{"compound": "Mo4ZrGeC2", "space_group": "Pmna", "method": "ML-DFT (r2SCAN)", "figure of merit ρ0λ [×10⁻¹⁶ Ω m²]": 16.4}
{"compound": "Ir3GaAlSi2", "space_group": "Imm2", "method": "ML-DFT (r2SCAN)", "figure of merit ρ0λ [×10⁻¹⁶ Ω m²]": 15.8}